# Output of a DFT surrogate for real and hypothetical materials (not first-principles results)

Within ML-r2SCAN, Y4Zn3Sn3Bi2Sb8 in P3 is found to have a r2SCAN electronic dielectric constant of 22.

Fr<sub>3</sub>GeS<sub>3</sub> in C2/m, no. 12 was studied in ML-r2SCAN, where its r2SCAN electronic dielectric constant equals 3.9.